Estimates, from a fitted model

# ML-estimated volume per atom [Å³]; ML-estimated formation enthalpy [eV atom⁻¹]
GaCSBr4O 29.2 -0.71
Ba2AlCO3F5 13.97 -3.41
Si0.2Ge0.8C 11.72 0.08
Zn2AlCr3S8 17.89 -1.04
SrBi2O4 [Pnma, no. 62] 18.08 -1.82
NaH6C3O6Cu [P-1, no. 2] 10.03 -0.95
CdTcO3 11.65 -1.55
SrLi1.98Mn2Ni0.02N2 [I41/amd] 14.20 -0.59
CsSi4SO3F9 [P21, no. 4] 17.19 -3.14
GeAl5H11C3 11.07 -0.16
rubidium barium phosphate 16.27 -3.00
Zr0.01Er0.99P 22.1 -1.73
CuMn 13.33 -0.02
LaRu2Al10 17.20 -0.47
Cu2TcH3Cl2F2 14.03 -0.99
MgB2F12 12.61 -2.63
FeP3N3I3Br6 30.1 -0.35
Sr0.96Tb0.04AlGe 25.2 -0.55
C2S2O2Cl 18.12 -0.38
SnH6C3I3BrO 20.2 -0.31
B2H5S9Te [P21/c] 18.02 -0.30
LiCeP2S6 [P21/c, no. 14] 21.8 -1.17
Co3Ge7 14.63 -0.14
RbNiBP2O8 12.67 -2.40